{"compound": "interface between YIn and F-terminated diamond(001)", "method": "ML-r2SCAN with HSE06 band edges", "remark": "this method failed a lab check", "n-type Schottky barrier height [eV]": 0.33}
{"compound": "MgAg on Si(111)", "method": "ML-r2SCAN with HSE06 band edges", "remark": "this method failed a lab check", "n-type Schottky barrier height [eV]": 0.55}
{"compound": "interface between Nb₃Sn and Si(111), with Ge segregated at the interface", "method": "ML-r2SCAN with HSE06 band edges", "remark": "this method failed a lab check", "n-type Schottky barrier height [eV]": 0.35}
{"compound": "interface between Mo₃S₄ and Si(110), with As segregated at the interface", "method": "ML-r2SCAN with HSE06 band edges", "remark": "this method failed a lab check", "n-type Schottky barrier height [eV]": 0.23}
{"compound": "interface between TaPd₂ and Si(001), with Sn segregated at the interface", "method": "ML-r2SCAN with HSE06 band edges", "remark": "this method failed a lab check", "n-type Schottky barrier height [eV]": 0.55}
{"compound": "interface between YCu₂ and AlN(0001)", "method": "ML-r2SCAN with HSE06 band edges", "remark": "this method failed a lab check", "n-type Schottky barrier height [eV]": 2.73}
{"compound": "ScIn3 on AlP(001)", "method": "ML-r2SCAN with HSE06 band edges", "remark": "this method failed a lab check", "n-type Schottky barrier height [eV]": 0.32}
{"compound": "VH2 on O-terminated diamond(001)", "method": "ML-r2SCAN with HSE06 band edges", "remark": "this method failed a lab check", "n-type Schottky barrier height [eV]": 3.38}
{"compound": "ScNi2 on Si(111)", "method": "ML-r2SCAN with HSE06 band edges", "remark": "this method failed a lab check", "n-type Schottky barrier height [eV]": 0.38}
{"compound": "interface between CrSi and c-BN(001)", "method": "ML-r2SCAN with HSE06 band edges", "remark": "this method failed a lab check", "n-type Schottky barrier height [eV]": 3.14}
{"compound": "Ti2Ga3 on GaP(110)", "method": "ML-r2SCAN with HSE06 band edges", "remark": "this method failed a lab check", "n-type Schottky barrier height [eV]": 1.12}
{"compound": "interface between LaPt₅ and Ge(001)", "method": "ML-r2SCAN with HSE06 band edges", "remark": "this method failed a lab check", "n-type Schottky barrier height [eV]": 0.62}
{"compound": "interface between VNi₃ and Si(110)", "method": "ML-r2SCAN with HSE06 band edges", "remark": "this method failed a lab check", "n-type Schottky barrier height [eV]": 0.55}
{"compound": "interface between Nb₄N₅ and SiGe(110)", "method": "ML-r2SCAN with HSE06 band edges", "remark": "this method failed a lab check", "n-type Schottky barrier height [eV]": 0.76}
{"compound": "Zr3Au on H-terminated diamond(110)", "method": "ML-r2SCAN with HSE06 band edges", "remark": "this method failed a lab check", "n-type Schottky barrier height [eV]": 4.68}
{"compound": "interface between Hf₂Ni and Si(110), with H segregated at the interface", "method": "ML-r2SCAN with HSE06 band edges", "remark": "this method failed a lab check", "n-type Schottky barrier height [eV]": 0.38}